Surrogate-model predictions

crystal  symmetry  system  functional  remark  result
anatase TiO2  -  Cl on O's site next to Sc on Ti's site  ML-estimated HSE06  -  charge-neutral pair binding energy 2.97 eV
β-Ga2O3  -  interstitial Co next to interstitial Na  ML-estimated HSE06  -  pair binding energy at total charge +3 -0.66 eV
alpha-GaN  -  Cd_Ga-Zr_Ga pair  ML-HSE06  shallow levels aren't counted  ε(+1/0) − E_V 0.07 eV
4H-SiC  -  Al on Si's site next to interstitial F  ML-estimated HSE06  shallow levels aren't counted  (0/-2) level measured from the valence band maximum 1.59 eV
wurtzite ZnO  -  Se on O's site next to interstitial N  ML-estimated HSE06  -  binding energy evaluated at the valence band's top 0.24 eV
2H-AlN  -  complex of a vacancy left by a missing Al atom and Fe at an interstitial site at nearest-neighbour separation  estimated HSE06  shallow levels aren't counted  depth of the 0/-1 level below the CBM 2.93 eV
HfZrO4  Pc  Be occupying one Hf site next to a single Mg atom replacing Hf, an ordered alloy  ML-estimated HSE06  shallow levels aren't counted  -2/-4 charge-state transition energy above the VBM 1.98 eV
HfSiO4  I41/amd  single B atom replacing Hf with Sn occupying one Si site as its nearest neighbour  ML-HSE06  shallow levels aren't counted  thermodynamic -4/-5 level above the valence band 7.18 eV
α-SnO  P4/nmm  Mg replacing a Sn atom next to a Ti atom occupying a Sn site  ML-estimated HSE06  -  binding energy of the neutral pair 0.05 eV
rhombohedral LaAlO3  R-3c  extra Be atom between lattice sites adjacent to a single Hf atom replacing Al  ML-HSE06  -  stabilization energy of the pair in Hf_Al(+1) + Be_i(0) → Hf_Al–Be_i(+1) 0.45 eV
monoclinic HfO2  -  one Ti atom in place of a host Hf atom immediately neighbouring substitutional W on the Hf site  estimated HSE06  shallow levels aren't counted  ε(-2/-3) referenced to the valence band edge 5.55 eV
2H-WSe2  -  P on the W sublattice adjacent to N on the Se sublattice  ML-predicted HSE06  -  binding energy of the pair in charge state -1 0.03 eV
bixbyite Y2O3  -  complex of Na occupying one Y site and an extra Mn atom between lattice sites at nearest-neighbour separation  surrogate HSE06  -  binding energy of the pair in charge state 0 1.85 eV
α-quartz SiO2  -  C on the Si site paired with a Li_i interstitial  surrogate HSE06  -  complex binding energy for total charge +1 0.23 eV
zinc-blende ZnSe  F-43m  F_Se-P_Se pair  estimated HSE06  shallow levels aren't counted  +2/0 level relative to the VBM 0.01 eV
monoclinic ZrO2  -  nearest-neighbour pair of C at an interstitial site and Ti occupying one Zr site  estimated HSE06  shallow levels aren't counted  +4/+2 thermodynamic level (from VBM) 2.78 eV
bulk hexagonal BN  -  Y substituting for B beside an Al_B substitution  estimated HSE06  -  binding energy (positive if they attract) (Al_B(0) + Y_B(0) → Al_B–Y_B(0)) 0.28 eV
BAs  -  Ge_B–V_B pair in the +2 charge state, zinc-blende  ML-estimated HSE06  -  migration barrier 4.44 eV
zinc-blende GaAs  -  Ta_Ga substitutional defect adjacent to an extra Cr atom between lattice sites  surrogate HSE06  shallow levels aren't counted  transition level for +2/+1 relative to the VBM 0.58 eV
Si-I  -  P occupying one Si site directly beside the Be_i defect  surrogate HSE06  -  binding energy with the Fermi level at the valence band's top -0.81 eV
diamond  -  0 state of O_C bound to a nearest-neighbour C vacancy  estimated HSE06  -  kinetic barrier to long-range diffusion 6.5 eV
β-Si3N4  -  Ba_Si substitution next to a gallium atom occupying a silicon site  ML-HSE06  -  energy released by the reaction Ba_Si(-1) + Ga_Si(-1) → Ba_Si–Ga_Si(-2) -0.25 eV
BeO  P63mc  0 state of the Se_O–V_O complex, wurtzite  surrogate r2SCAN  -  energy barrier for diffusion (excluding formation) 5.06 eV
α-Al2O3  -  nearest-neighbor pair of a Li atom occupying an Al site and a Ga_Al substitution  surrogate HSE06  -  complex binding energy, Ga_Al(0) + Li_Al(+1) → Ga_Al–Li_Al(+1) 0.05 eV